Estimates, from a fitted model

We study Ba2Hf3Mo6Pt4S30, whose ML-estimated mean atomic volume is 21.8 Å³.
The ML-estimated average volume per atom of Gd2ErAl3B2O12 at room temperature is 10.3 Å³.
K3FeMo4O15, ML-estimated mean atomic volume: 16.5 Å^3 (RT)
The ML-estimated volume per atom of Re7H8C16O12, for what it's worth, is 12.00 Å^3.
Take the ML-estimated atomic volume of KGaH2CO5 to be 10.66 Å³/atom.
% K2SbCl5O: ML-estimated average volume per atom = 26.5 Å³/atom
Does anyone have the ML-estimated atomic volume of Mn36Ga5Ni8 handy?
It's 12.90 Å³ per atom.